Surrogate-model predictions

compound; method; remark; ideal work of separation (W_sep) [J/m²]
MoO2 (100) (P2_1/c) grown on NbSb2 (20-1) (C2/m); surrogate r²SCAN+rVV10; -; 0.93
Fd-3m YRh2(110) on R-3c Ga2O3(10-11); surrogate r²SCAN+rVV10; this method failed a lab check: work of separation; 2.79